{"formula": "monoclinic H1 O12 P4 Tb1", "sg": "P2_1/c, monoclinic", "xc": "ML-HSE", "electronic polarisability [Å³ per formula unit]": 18}
{"formula": "triclinic K3Co8CuTe8 (potassium cobalt copper telluride)", "sg": "P-1, triclinic", "xc": "ML-r²SCAN", "reflectance (dip in reflectance) [%]": 32}
{"formula": "tetragonal Hf-V-Ag compound Hf2VAg", "sg": "P4/mmm, tetragonal", "xc": "ML-r²SCAN", "Curie Weiss temperature [K]": 159}
{"formula": "hexagonal O26 Si4 Sr3 Ta6", "sg": "P-62m, hexagonal", "case": "phosphorus on the silicon site, in the growth limit that most favours this defect", "xc": "ML-r2SCAN with HSE06 band edges", "remark": "further charges may be stable", "formation energy with Fermi level at valence band top (charge +1) [eV]": -3.6}
{"formula": "LaSc8", "sg": "P-1", "xc": "ML-r²SCAN", "daylight through a 10 nm film [%]": 27}
{"formula": "hexagonal Zr-Nb-Ga compound ZrNbGa", "sg": "P6_3/mmc, hexagonal", "xc": "ML-r²SCAN", "cohesive energy with spin-orbit coupling [eV/atom]": 5.4}
{"formula": "tetragonal LiGa5Se8 (lithium gallium selenide)", "sg": "P-42m, tetragonal", "xc": "ML-r2SCAN+rVV10 shifted to the HSE06 gap", "refractive index at 589 nm (along c)": 2.8}
{"formula": "monoclinic KVO3 (potassium vanadium oxide)", "sg": "C2/c, monoclinic", "xc": "ML-r2SCAN shifted to the HSE06 gap", "onset of direct absorption at 10 per μm [eV]": 5.0}
{"formula": "tetragonal Cd3ZrNb4O15 (cadmium zirconium niobium oxide)", "sg": "P4bm, tetragonal", "xc": "ML-r²SCAN", "hole density of states mass [m_e]": 4}
{"formula": "monoclinic TiNb2O6 (titanium niobium oxide)", "sg": "C2, monoclinic", "case": "T = 300 K", "xc": "ML-r2SCAN+U", "lattice thermal diffusivity [mm²/s]": 2.5}
{"formula": "Sr2H3I", "sg": "P-3m1", "case": "at 300 K", "xc": "ML-r²SCAN", "lattice thermal conductivity in 100 nm grains [W/(m K)]": 1.7}
{"formula": "monoclinic Ag2 Ga2 S1 Se3", "sg": "C2, monoclinic", "case": "germanium on the selenium site", "xc": "ML-r2SCAN, against HSE06's band edges", "defect's deepest level, from the nearer band edge [eV]": 0.6}
{"formula": "orthorhombic Sc-Ir-Hf compound Sc4Ir3Hf", "sg": "Immm, orthorhombic", "xc": "ML-r²SCAN", "Young's modulus [GPa]": 144}
{"formula": "monoclinic Li3IrF6 (lithium iridium fluoride)", "sg": "P2_1/c, monoclinic", "xc": "ML-r²SCAN", "elastic constant (C12) [GPa]": 45}
{"formula": "monoclinic K2W4O13 (potassium tungsten oxide)", "sg": "C2/m, monoclinic", "xc": "ML-r²SCAN", "distance to the next valence band [eV]": 0.01}
{"formula": "tetragonal Ge1 Pd2 Pt2 Ta10 Ti1", "sg": "P-4m2, tetragonal", "xc": "ML-r²SCAN", "interband ε2 (5 eV)": 10}